Machine-learning estimates, not calculations

Within surrogate HSE06, Al on Ca's site next to Ga on Ca's site in CaF2 (Fm-3m) is found to have a binding energy (positive if they attract) (Fermi level at mid-gap) of 0.04 eV.

Within ML-estimated HSE06, the Hf_{Ga}–Ta_{Ga} pair in zinc-blende GaAs (F-43m, no. 216) is found to have a binding energy (positive if they attract) (between neutral defects) of 0.18 eV.

Within ML-estimated HSE06, Ca on Al's site next to Li on Al's site in alpha-Al2O3 (R-3c) is found to have a binding energy (positive if they attract) (Fermi level at mid-gap) of -0.82 eV.

The Al_{C}–Ga_{C} pair in diamond (C) was studied in ML-predicted HSE06, where its binding energy (positive if they attract) (Fermi level at mid-gap) equals -0.64 eV.

Within ML-HSE06, Re on W's site next to interstitial Cu in 2H-WS2 (P63/mmc) is found to have a binding energy (positive if they attract) (Fermi level at mid-gap) of -0.15 eV.

Within estimated HSE06, the N_{C}–Sb_{Si} pair in 4H-SiC is found to have a binding energy (positive if they attract) (between neutral defects) of 1.23 eV.

The As_{O}–N_{O} pair in monoclinic HfO2 (P21/c, no. 14) was studied in ML-estimated HSE06, where its binding energy (positive if they attract) (As_O(-1) + N_O(-1) → As_O–N_O(-2)) equals -0.14 eV.

Within surrogate HSE06, the Ca_{La}–Ta_{La} pair in hexagonal La2O3 (P-3m1, no. 164) is found to have a binding energy (positive if they attract) (Ca_La(0) + Ta_La(+2) → Ca_La–Ta_La(+2)) of 0.39 eV.

A defect pair of Cr at an interstitial site and vanadium at an interstitial site in diamond cubic Si was studied in ML-estimated HSE06, where its binding energy (positive if they attract) (Cr_i(+1) + vanadium_i(+1) → Cr_i–vanadium_i(+2)) equals 0.33 eV.

Within estimated HSE06, the Re_{Mo}–F_{i} pair in 2H-MoS2 is found to have a binding energy (positive if they attract) (between neutral defects) of 1.35 eV.

Within estimated HSE06, B on Sr's site next to interstitial H in tetragonal SrTiO3 (I4/mcm) is found to have a binding energy (positive if they attract) (Fermi level at mid-gap) of 0.79 eV.

C on O's site next to Te on O's site in rutile SnO2 (P42/mnm) was studied in ML-HSE06, where its binding energy (positive if they attract) (C_O(+4) + Te_O(+2) → C_O–Te_O(+6)) equals 0.72 eV.